- Mn3Ir in Fm-3m: ML-r²SCAN interband ε_2 at 3 eV 19.4